Estimates from a network trained on simulations for known or invented materials (not calculations):

| crystal | method | remark | static dielectric constant ε_0 |
|---|---|---|---|
| amorphous In38Ga29Rh22Zr11 oxide | ML-r²SCAN | a learned potential made the glass | 15.6 |
| amorphous Mo₅₃C₄₇ (2.680 g/cm3) | ML-r²SCAN | a learned potential made the glass | 15.9 |
| amorphous 71.9ZrO₂–15.7SiO₂–7.9Ga₂O₃–4.5Y₂O₃ (mol%) | ML-r²SCAN | a learned potential made the glass | 18.2 |
| amorphous 70.8TiO₂–14.6HfO₂–10.4SrO–4.2Ta₂O₅ (mol%) | ML-r²SCAN | a learned potential made the glass | 25.3 |
| amorphous As₄₅Se₄₉S₆ | ML-r²SCAN | a learned potential made the glass | 11.3 |
| amorphous Sc63S37 oxide | ML-r²SCAN | a learned potential made the glass | 11.8 |
| amorphous 58La₂O₃–33B₂O₃–9Al₂O₃ (mol%) | ML-r²SCAN | a learned potential made the glass | 17.6 |
| amorphous Se₃₁Si₂₂Sn₄₇ | ML-r²SCAN | a learned potential made the glass | 24.7 |
| amorphous 28.9Ta₂O₅–27.3Bi₂O₃–23.4GeO₂–20.3PbO (mol%) | ML-r²SCAN | a learned potential made the glass | 21.5 |
| amorphous Si₃₁Sn₆₉ | ML-r²SCAN | a learned potential made the glass | 22.9 |
| amorphous Ti60Co40 oxide | ML-r²SCAN | a learned potential made the glass | 24.5 |
| amorphous Hf73Pb15Ti12 oxide | ML-r²SCAN | a learned potential made the glass | 20.7 |
| amorphous 23.5In₂O₃–42MgO–34.6SnO₂ (mol%) | ML-r²SCAN | a learned potential made the glass | 14.2 |
| amorphous 25.5In₂O₃–51ZnO–18.3ZrO₂–5.2Ga₂O₃ (mol%) | ML-r²SCAN | a learned potential made the glass | 16.1 |
| amorphous Ge22Sn10Te35Sb33 | ML-r²SCAN | a learned potential made the glass | 41.8 |
| amorphous Sn55Zn28In17 oxide | ML-r²SCAN | a learned potential made the glass | 14.9 |
| amorphous As46Zn39In15 oxide | ML-r²SCAN | a learned potential made the glass | 11.3 |
| amorphous Cu60Ta40 oxide | ML-r²SCAN | a learned potential made the glass | 17.0 |
| amorphous Hf41Nb35Al24 oxide | ML-r²SCAN | a learned potential made the glass | 17.4 |
| amorphous In49Hf27W24 oxide | ML-r²SCAN | a learned potential made the glass | 16.2 |
| amorphous Si61Ca20B19 oxynitride with 38% N | ML-r²SCAN | a learned potential made the glass | 7.40 |
| amorphous 55HfO₂–26.5ZrO₂–12.7TiO₂–5.8La₂O₃ (mol%) | ML-r²SCAN | a learned potential made the glass | 21.8 |
| amorphous 87.6HfO₂–9.3ZrO₂–3.1Bi₂O₃ (mol%) | ML-r²SCAN | a learned potential made the glass | 20.4 |
| amorphous Si54Zn46 oxide | ML-r²SCAN | a learned potential made the glass | 6.98 |
| amorphous 25.9In₂O₃–47.5SnO₂–18Ga₂O₃–8.6GeO₂ (mol%) | ML-r²SCAN | a learned potential made the glass | 14.3 |
| amorphous La56Si32Mg12 oxide | ML-r²SCAN | a learned potential made the glass | 17.0 |
| amorphous Ta52B25In23 oxide | ML-r²SCAN | a learned potential made the glass | 14.0 |
| amorphous 68.4ZrO₂–16.4Nb₂O₅–15.1Bi₂O₃ (mol%) | ML-r²SCAN | a learned potential made the glass | 25.0 |
| amorphous 56.6In₂O₃–20.4Al₂O₃–23TiO₂ (mol%) | ML-r²SCAN | a learned potential made the glass | 15.8 |
| amorphous Si59Hf24Y17 oxide | ML-r²SCAN | a learned potential made the glass | 8.5 |
| amorphous Ta79In21 oxide | ML-r²SCAN | a learned potential made the glass | 18.1 |
| amorphous Li₀.₆₆Ge₀.₃₄O₀.₃₆₆N₀.₄₂₉ | ML-r²SCAN | a learned potential made the glass | 9.6 |